Machine-learning estimates, not calculations

ML-predicted r2SCAN+rVV10 run on TaN(10-10) [P-62m]/rhombohedral CuRhO2(01-12) interface (remark: this method failed a lab check: work of separation) finished: work of separation = 3.28 J/m²
ML-predicted r2SCAN+rVV10 run on tetragonal Ba2ZrS4(001)/tetragonal Y2Ge2O7(001) interface finished: work of separation = 0.81 J/m²
ML-predicted r2SCAN+rVV10 run on monoclinic ZrTe3(10-1)/W(110) [Im-3m] interface finished: work of separation = 2.4 J/m²
ML-predicted r2SCAN+rVV10 run on Fm-3m Ag(100) on Pnma PbBr2(001) (remark: this method failed a lab check: work of separation) finished: work of separation = 0.57 J/m²
ML-predicted r2SCAN+rVV10 run on Pmmn Cu3Al(001) on Fd-3m LuRh2(100) finished: work of separation = 3.34 J/m²
ML-predicted r2SCAN+rVV10 run on Pt3Sn(111)/ZrN(001) interface (remark: this method has passed no lab check, and failed one on pairs that react) finished: work of separation = 2.88 J/m²
ML-predicted r2SCAN+rVV10 run on cubic ZrB12(100)/rhombohedral LaAlO3(01-12) interface (remark: this method failed a lab check: work of separation) finished: work of separation = 2.36 J/m²
ML-predicted r2SCAN+rVV10 run on trigonal Ti2O(0001)/orthorhombic YCuS2(001) interface (remark: this method failed a lab check: work of separation) finished: work of separation = 2.2 J/m²
ML-predicted r2SCAN+rVV10 run on hexagonal Zr3Al3C5(0001)/rhombohedral PdCoO2(01-15) interface finished: work of separation = 3.57 J/m²
ML-predicted r2SCAN+rVV10 run on Pnnm PtO2(110) on P42/mnm SnO2(101) finished: work of separation = 1.9 J/m²
ML-predicted r2SCAN+rVV10 run on monoclinic SrBi2O4(100)/orthorhombic SnS(100) interface finished: work of separation = 0.33 J/m²
ML-predicted r2SCAN+rVV10 run on cubic LaRu2(110)/cubic NiSi2(110) interface finished: work of separation = 3.57 J/m²
ML-predicted r2SCAN+rVV10 run on cubic NiSi2(110)/cubic Cu3VSe4(100) interface (remark: this method failed a lab check: work of separation) finished: work of separation = 0.87 J/m²
ML-predicted r2SCAN+rVV10 run on tetragonal TiAl(110)/tetragonal La2O2Te(102) interface (remark: this method failed a lab check: work of separation) finished: work of separation = 1.17 J/m²
ML-predicted r2SCAN+rVV10 run on trigonal Co2AlSi2(0001)/orthorhombic RuSb2(010) interface (remark: this method failed a lab check: work of separation) finished: work of separation = 1.74 J/m²
ML-predicted r2SCAN+rVV10 run on P63/mmc Ti(10-11) on R-3m NaInS2(10-14) (remark: this method failed a lab check: work of separation) finished: work of separation = 2.83 J/m²